Surrogate-model predictions

surrogate HSE06 gives a complex of F on the O site and an extra, interstitial O atom in α-Al2O3 (R-3c) (remark: shallow levels aren't counted) a ε(+2/+1) referenced to the valence band edge of 0.74 eV.
ML-estimated HSE06 gives the Al_Sn-Cl_O pair in rutile SnO2 (remark: shallow levels aren't counted) a +3/+1 charge-state transition energy above the VBM of 0.2 eV.
estimated HSE06 predicts that a nearest-neighbor pair of an extra, interstitial Cr atom and a N atom occupying an O site in wurtzite ZnO (remark: shallow levels aren't counted) has a transition level above valence band (+2/+1) of 1.12 eV.
estimated HSE06 predicts that a complex of C at an As site and Mg on the In site in In0.5Ga0.5As, with In and Ga in alternate (001) planes (the real alloy is mostly random) (remark: shallow levels aren't counted) has a -1/-2 charge-state transition energy above the VBM of 0.15 eV.
estimated HSE06 gives Y replacing a Hf atom next to a N atom at an interstitial site in HfO2 (Pca21) (remark: shallow levels aren't counted) a 0/-2 level relative to the VBM of 2.78 eV.
ML-estimated HSE06 predicts that the Ni interstitial and a vacancy left by a missing La atom side by side in hexagonal La2O3 (P-3m1) (remark: shallow levels aren't counted) has a -2/-3 thermodynamic level (from VBM) of 3.59 eV.
ML-predicted HSE06 predicts that a carbon atom occupying a sulfur site beside a B_Zn substitution in zinc-blende ZnS (F-43m) (remark: shallow levels aren't counted) has a +2/+1 level, VBM-referenced of 0.24 eV.
estimated HSE06 gives the nearest-neighbour pair of the Si_Y substitutional defect and the In_Y substitutional defect in cubic Y2O3 (Ia-3) (remark: shallow levels aren't counted) a transition level above valence band (+1/-1) of 4.7 eV.
estimated HSE06 gives Sr on the Ga site beside Sc at a Ga site in zinc-blende GaAs (remark: shallow levels aren't counted) a location of ε(0/-1) above the valence band edge of 0.14 eV.
estimated HSE06 predicts that a pair made of vanadium at a substitutional site and sodium at a substitutional site in diamond-cubic germanium (Fd-3m) (remark: shallow levels aren't counted) has a charge-state transition level (1-/0) referenced to the VBM of 0.31 eV.
surrogate HSE06 gives Au on Si's site next to Pd on Si's site in silicon (remark: shallow levels aren't counted) a location of ε(+1/0) above the valence band edge of 0.33 eV.
estimated HSE06 gives a N atom occupying an O site next to a K atom at an interstitial site in rutile GeO2 (P42/mnm) (remark: shallow levels aren't counted) a transition level above valence band (+6/+4) of 0.08 eV.